compound & method & ΔG$_{seg}$ (bulk → GB) [eV] \\
\hline
Pt alloyed with Be (T = 650 K) & ML-r²SCAN & -0.38 \\
Ca in Cu at 700 K & ML-r²SCAN & -1.35 \\
Pt alloyed with Ba (T = 450 K) & ML-r²SCAN & -2.00 \\
Al alloyed with O (T = 650 K) & ML-r²SCAN & -0.31 \\
Ag alloyed with Sr (T = 500 K) & ML-r²SCAN & -0.94 \\
H in Cu at 750 K & ML-r²SCAN & -0.20 \\
Co alloyed with Ba (T = 500 K) & ML-r²SCAN & -2.22 \\
Au alloyed with N (T = 400 K) & ML-r²SCAN & -0.37 \\
Cu alloyed with Tl (T = 900 K) & ML-r²SCAN & -0.72 \\
Cu alloyed with Sc (T = 800 K) & ML-r²SCAN & -0.79 \\
Al alloyed with I (T = 800 K) & ML-r²SCAN & -1.76 \\
Ti alloyed with K (T = 550 K) & ML-r²SCAN & -0.53 \\
O in Al at 550 K & ML-r²SCAN & -0.33 \\
Pd alloyed with Pb (T = 600 K) & ML-r²SCAN & -0.34 \\
P-doped hcp-Co at 650 K & ML-r²SCAN & -0.78 \\
Ir alloyed with Nb (T = 900 K) & ML-r²SCAN & -0.31 \\
Ta alloyed with W (T = 600 K) & ML-r²SCAN & -0.13 \\
Pt alloyed with Zn (T = 550 K) & ML-r²SCAN & 0.01 \\
Al alloyed with Tc (T = 900 K) & ML-r²SCAN & -0.27 \\
Pd alloyed with Ga (T = 900 K) & ML-r²SCAN & -0.25 \\
Ru alloyed with K (T = 600 K) & ML-r²SCAN & -1.73 \\
Al alloyed with H (T = 400 K) & ML-r²SCAN & -0.23 \\
Br in Au at 550 K & ML-r²SCAN & -0.57 \\
F in Al at 700 K & ML-r²SCAN & -0.74 \\